amorphous SiO2/HfO2 with an oxide layer of 75% Tm and 25% Y
functional: ML-r²SCAN
remark: a learned potential made the glass; this method failed a lab check; the HfO2 is largely crystalline
threshold voltage shift: -0.280 V

amorphous SiO2/HfO2 with a mixed-oxide dipole layer (75% Eu, 25% Rb)
functional: ML-r²SCAN
remark: a learned potential made the glass; this method failed a lab check; the HfO2 is largely crystalline
threshold voltage shift: -0.847 V